Compound, Space group, Method, Predicted band gap [eV]
monoclinic Cl2H13N5O2Sr4, "C2/c, monoclinic", ML-HSE06, 5.16
monoclinic CO4Sr2, "C2/m, monoclinic", ML-GW (G0W0@r2SCAN), 7.41
triclinic Ba2NaAs5O14·5H2O, "P-1, triclinic", ML-HSE06, 5.84
orthorhombic Au2BRb4Sb, "P2221, orthorhombic", ML-HSE06, 1.44
triclinic Ba4Cr2InO22V4W, "P-1, triclinic", ML-HSE06, 2.01
monoclinic Cu4O4Zn, "P21/m, monoclinic", ML-HSE06, 1.81
Be3ZnGe2Se10S2, P-1, ML-HSE06, 1.95
orthorhombic CuMgS4Sn, "Imma, orthorhombic", ML-HSE06, 0.00
Li7Cs2As3, P63cm, ML-HSE06, 1.37
monoclinic Ba2O9Sr4, "C2/m, monoclinic", ML-HSE06, 4.31
RbSc3In3(NO2)Cl20, Pm, ML-GW (G0W0@r2SCAN), 5.30
monoclinic GaSbSe4, "P2/m, monoclinic", ML-HSE06, 0.00
monoclinic ordered CsSn0.5Ge0.5Te2, "P21/c, monoclinic", ML-HSE06, 1.68
triclinic ordered Sb2Se0.75Te2.25, "P-1, triclinic", ML-HSE06+D3, 0.57
triclinic Br3Cl6CsMg3Rb2, "P-1, triclinic", ML-evGW0, 7.66
triclinic C12H17Cl3O2Pd, "P-1, triclinic", ML-HSE06, 3.47
orthorhombic AlO5ScTi, "Pnnm, orthorhombic", ML-HSE06, 4.76
monoclinic Ac2S7Si2, "P21/c, monoclinic", ML-DD-RSH-CAM with spin-orbit coupling, 4.37
tetragonal BiSSb, "P4/nmm, tetragonal", ML-HSE06, 0.00
Li4TiS4, Aem2, ML-HSE06, 3.61
rhombohedral Mg3Rh4Si, "R-3m, rhombohedral", ML-HSE06, 0.00
orthorhombic Be5C2N2Si, "Pmmn, orthorhombic", ML-HSE06, 1.95
monoclinic AgF6Na3, "P21/c, monoclinic", ML-HSE06, 2.99
hexagonal GaHf, "P-6m2, hexagonal", ML-HSE06, 0.00
Li2ZnZrSb8O16, C222, ML-HSE06, 3.32
triclinic Ag2InSbSe4, "P1, triclinic", ML-HSE06, 1.13
cubic Mg6MnS8, "Fm-3m, cubic", ML-HSE06, 1.58
hexagonal IO6RbSn, "P6322, hexagonal", ML-HSE06+D3, 4.26
triclinic Ba4O9Rh2, "P-1, triclinic", ML-GW (G0W0@r2SCAN), 0.78
monoclinic P2S6SbTl, "P21, monoclinic", ML-HSE06, 2.75
triclinic Br12F4Se18, "P-1, triclinic", ML-HSE06, 2.17
Ga4Al2Te3Se3, Cm, ML-G0W0 with spin-orbit coupling, 1.87